A fitted model's guesses.

The (2 1 3) surface plane of tetragonal Ni2TbSi2 in I4/mmm, no. 139 was studied in ML-r2SCAN+rVV10, where its surface energy equals 2.00 J m-2.

monoclinic Nb4Li2O11 in Cc, no. 9 was studied in ML-DFT-r2SCAN, where its mh* equals 4.8 m₀.

Within ML-r2SCAN+rVV10 with HSE06 band edges, Fm-3m MgSe(100) on P63/mmc GaS(0001) is found to have a valence band offset Ev(film) − Ev(substrate) of 0.73 eV.

N vacancy in Ba2Zr5N8 in Pmn21 was studied in ML-DD-RSH-CAM (remark: further charges may be stable), where its (+/0) CTL above the VBM equals 2.14 eV.

Within ML-DFT-r2SCAN, a largely disordered Zn gate on a-HfO2, with 2 interfacial O atoms per nm² (remark: a learned potential made the glass; this method failed a lab check) is found to have a gate electrode EWF of 4.29 eV.

a CaBi gate on a-HfO2 was studied in ML-DFT-r2SCAN (remark: a learned potential made the glass), where its unrelaxed work of separation equals 2.02 J m-2.

NaBa2Al2(PO4)2(OH)F4·2H2O in P21/m (at 300 K) was studied in ML-DFT-r2SCAN, where its lattice thermal conductivity κl in the absence of isotopic disorder equals 1.60 W m-1 K-1.

GaAs0.125P0.4375Sb0.4375/GaP0.75Sb0.25 on MgS0.875Se0.125(110) was studied in ML-HSE06+SOC (remark: this method failed a lab check), where its conduction band offset Ec(second layer) − Ec(first layer) equals -0.01 eV.

Within ML-DFT-HSE06, orthorhombic VH2OF in P212121, no. 19 is found to have an optical dielectric constant of 3.17.

AgMg (110) on top of YPO4 (100) was studied in ML-r2SCAN+rVV10 with HSE06 band edges, where its Schottky barrier height for electrons equals 2.73 eV.

Within ML-DFT-r2SCAN, rhombohedral Lu6SeO12 in R-3, no. 148 is found to have a total (electronic + ionic) dielectric constant of 16.1.

The (1 1 4) surface plane of tetragonal Al3NiTi12 in P4/mmm, no. 123 was studied in ML-DFT-r2SCAN, where its workfunction equals 4.21 eV.

orthorhombic FeMg2O4 in Cmmm, no. 65 (calculated at 300 K) was studied in ML-r2SCAN+U, where its lattice thermal conductivity κl in the absence of isotopic disorder equals 25.6 W m-1 K-1.

rhombohedral Zn3Cd12LaAsSe15 in R3m, no. 160 was studied in ML-HSEsol, where its ΔEf equals -0.82 eV per atom.

orthorhombic ZnCdSe2 in Pmc21, no. 26 was studied in ML-r2SCAN+rVV10, where its shear modulus G equals 19.9 GPa.

Within ML-DFT-r2SCAN, the (10-1) surface of ScHf5Zn6 in C2/m is found to have a workfunction of 3.94 eV.

Within ML-DFT-r2SCAN, a neutral Co-site vacancy (V_Co) in cubic CrCo3 in Pm-3m, no. 221 (at the Co-rich extreme) is found to have a formation enthalpy of 1.86 eV.

Within ML-r2SCAN with HSE06's shift, amorphous Si21Te54Se25 (remark: a learned potential made the glass; this method failed a lab check) is found to have an estimated Tauc gap of 0.97 eV.

Within ML-r2SCAN+rVV10 with HSE06 band edges, BiCuS2 (001) (Pnma) deposited on BaSnO3 (100) (Pm-3m) is found to have a valence band offset Ev(film) − Ev(substrate) of 1.13 eV.

rhombohedral NbMnBa2S6 in R3, no. 146 was studied in ML-DFT-r2SCAN, where its shear modulus G equals 20.7 GPa.

Within ML-r2SCAN+rVV10, Na2Se (110) (Fm-3m) on top of LaPt2 (110) (Fd-3m) (remark: this method failed a lab check) is found to have a W_sep of 1.26 J m-2.

Within ML-DFT-HSE06, rhombohedral Sn2CaSrO6 in R-3, no. 148 is found to have an optical dielectric constant of 3.29.

amorphous Si71Hf14B9Mg6 oxide was studied in ML-r2SCAN+rVV10 (remark: a learned potential made the glass), where its modulus of elasticity equals 67 GPa.

tetragonal CuScCa in I4/mmm, no. 139 was studied in ML-DFT-PBEsol, where its estimated E_gap equals 0.00 eV.